Rough figures, taken from calculations and perturbed at random

| compound | space group | case | functional | result |
|---|---|---|---|---|
| MgO | - | Cl interstitial in charge state -1, rock-salt | approximate r2SCAN | migration energy (in all three dimensions) 0.99 eV |
| InGaZnO4 | P2/m | migration of interstitial sulfur, ordered crystalline, charge 0 | approximate r2SCAN | energy barrier for diffusion (excluding formation) (along [0 1 0]) 0.11 eV |
| zircon, ZrSiO4 | - | Cu interstitial with charge +2, unpaired electrons: 1 | approximate r2SCAN | rate-limiting migration barrier (along [0 0 1]) 0.3 eV |
| HfO2 | Pca21 | Ta on the Hf site paired with a Hf vacancy in the -3 charge state, polar orthorhombic | approximate r2SCAN | hopping barrier for long-range diffusion (along [0 0 1]) 2.73 eV |